Machine-learning estimates, not calculations

ML-estimated r²SCAN+rVV10 run on Rb2PtCl6(111) with a WC(10-10) overlayer (remark: this method failed a lab check: work of separation) finished: interfacial work of separation = 0.29 J/m2